Learned estimates of DFT results for materials that may not exist:

With ML-r2SCAN+rVV10 with HSE06 band edges, we obtain for an orthorhombic Ni2Si(100) contact on cubic CaCl2(111) (remark: this method failed a lab check) an electron barrier of 2.68 eV.